| Compound | Functional | Remark | Ideal work of separation (W_sep) [J/m²] |
|---|---|---|---|
| Fm-3m LaSb(100) on Fm-3m Au(111) | ML-r2SCAN+rVV10 | this method failed a lab check | 1.6 |